Values estimated by a neural network for possibly hypothetical materials.

Calculations on Ca₁₂Co₂La₆MnTi₉ (space group Amm2, orthorhombic) with ML-hybrid DFT (HSE06) yield a predicted VBM–CBM gap of 0.00 eV.